Estimates, from a fitted model

Each compound, then its ML-estimated highest optical phonon frequency [wavenumbers]
LuGeO3 is 777
CuAgSe2O8 is 929
MgGeAs2 is 313
Li4IN is 608
NbCoS5 is 497
Nb3N5 is 806
CuS2Cl is 429
PtS3 is 421
KH4CN3 is 3817
rubidium hexafluorophosphate is 849
BBrO is 1646
Ba2Cu2Te3S3 is 299
CsBeCl3 is 612
SiIrO4 is 973
NiKPSe4 is 473
CuTe2Ir is 205